A fitted model's guesses for materials that may not exist.

Formula  Symmetry  Theory  Mean electron effective mass [m_e]
orthorhombic Zn3F4  Aea2  ML-r²SCAN  0.5
trigonal Y2HfO4F2  P-3m1  ML-r2SCAN+rVV10  1.1
CsMn(SCN)3  P21/c  ML-r²SCAN  9
orthorhombic Si2Pd5W5O8  Pnnm  ML-r2SCAN, without spin-orbit coupling, over all directions  0.7
KNa2Li2AlBr8  P1  ML-r2SCAN+rVV10  0.4
monoclinic Sr2SiS4  P21/m  ML-r2SCAN+rVV10  0.8
orthorhombic TaNiO4  Cmmm  ML-r2SCAN+U  1.2
YTi8Fe8Bi7Pb8O48  Cc  ML-r2SCAN+U  5
hexagonal Mn3Se2S  P-6m2  ML-r2SCAN+rVV10  1.3
monoclinic C4H3BrN2O  P21/c  ML-r2SCAN+rVV10  5
orthorhombic Au(SbF6)F  Imma  ML-r²SCAN  8
orthorhombic La2Y4P3H6I3  Pbam  ML-r²SCAN  0.7